Output of a DFT surrogate (not calculations)

[ML-r2SCAN] BaZrAs2O8 (I-4m2, No. 119), temperature: 300 K: monoisotopic lattice thermal conductivity = 4.6 W/(m K)
[ML-r2SCAN] Ca6GaB3N7Cl3 (Cm), at 300 K: monoisotopic lattice thermal conductivity = 2.19 W/(m K)
[ML-r2SCAN] MgSiP2 (P-4m2), temperature: 300: average LTC at 300 K excluding isotope scattering, from r2SCAN Boltzmann transport calculations = 42 W/(m K)
[ML-r2SCAN] Sr12Te3As14P2 (Pnma, No. 62), temperature: 300: average LTC at 300 K excluding isotope scattering, from r2SCAN Boltzmann transport calculations = 1.11 W/(m K)
[ML-r2SCAN] Ca5SrO6 (C2/m, No. 12): average LTC at 300 K excluding isotope scattering, from r2SCAN Boltzmann transport calculations = 9.7 W/(m K)
[ML-r2SCAN] Nb2Hf7Ca11Te7O51 (C222_1, No. 20), temperature: 300 K: monoisotopic lattice thermal conductivity = 3.4 W/(m K)
[ML-r²SCAN+rVV10] ordered Ba0.5Ca0.5Se (P6_3/mmc, No. 194), temperature: 300 K: monoisotopic lattice thermal conductivity = 4.3 W/(m K)
[ML-r2SCAN] Na2BaGeSe2S2 (C222_1, No. 20), temperature: 300 K: monoisotopic lattice thermal conductivity = 0.74 W/(m K)
[ML-r2SCAN] Al2SiO5 (Pnnm, No. 58), temperature: 300 K: monoisotopic lattice thermal conductivity = 11.5 W/(m K)
[ML-r²SCAN+rVV10] UCrBa2S6 (C2/m, No. 12), temperature: 300 K: monoisotopic lattice thermal conductivity = 1.78 W/(m K)
[ML-r2SCAN] GaAcF6 (R-3m, No. 166), temperature: 300 K: monoisotopic lattice thermal conductivity = 2.61 W/(m K)
[ML-r²SCAN+U] ULi3F6 (Cmcm, No. 63), temperature: 300 K: monoisotopic lattice thermal conductivity = 2.49 W/(m K)
[ML-r²SCAN+rVV10] GaSrSiH (P3m1, No. 156): average LTC at 300 K excluding isotope scattering, from r2SCAN Boltzmann transport calculations = 10.7 W/(m K)
[ML-r²SCAN+rVV10] ZrHf2S6 (Cccm, No. 66), temperature: 300 K: monoisotopic lattice thermal conductivity = 9.2 W/(m K)
[ML-r2SCAN] Sr4Mg6Zn5N10 (Pnma): average LTC at 300 K excluding isotope scattering, from r2SCAN Boltzmann transport calculations = 3.3 W/(m K)
[ML-r²SCAN+rVV10] Si2Se2SO (I2_12_12_1, No. 24), temperature: 300: average LTC at 300 K excluding isotope scattering, from r2SCAN Boltzmann transport calculations = 6.8 W/(m K)
[ML-r2SCAN] CaSrSiO4 (P-3m1, No. 164): average LTC at 300 K excluding isotope scattering, from r2SCAN Boltzmann transport calculations = 3.3 W/(m K)
[ML-r2SCAN] Ru2Al6Tm2C3O10 (P-1, No. 2), temperature: 300 K: monoisotopic lattice thermal conductivity = 6.8 W/(m K)
[ML-r2SCAN] Ti2SrO6 (P6_3/mcm, No. 193), temperature: 300 K: monoisotopic lattice thermal conductivity = 3.7 W/(m K)
[ML-r²SCAN+U] Al2Mn2Ca4O11 (Fmmm, No. 69), temperature: 300 K: monoisotopic lattice thermal conductivity = 4.9 W/(m K)
[ML-r2SCAN] Ac13La3O24 (C2, No. 5), temperature: 300 K: monoisotopic lattice thermal conductivity = 4.7 W/(m K)
[ML-r²SCAN+U] La2NiO4 (P42/ncm), at 300 K: monoisotopic lattice thermal conductivity = 2.84 W/(m K)
[ML-r2SCAN] ordered AuIn0.5Al0.5TeS (P1, No. 1), temperature: 300 K: monoisotopic lattice thermal conductivity = 0.66 W/(m K)
[ML-r2SCAN] Bi3NiCo2Hf2Y (P3m1, No. 156), temperature: 300: average LTC at 300 K excluding isotope scattering, from r2SCAN Boltzmann transport calculations = 8.4 W/(m K)